Machine-learning estimates, not calculations

Q: What does surrogate r2SCAN+rVV10 give for the CaIr2P2(10-10) (P3221)/BiPO4(10-10) (P3121) interface?
A: The work of interfacial separation is 1.53 J m⁻².

Task: estimate the surrogate r2SCAN+rVV10 result for I4/mmm ZrH2(112) on P63/m Nb3S4(10-10).
Answer: work of interfacial separation 2.56 J m⁻²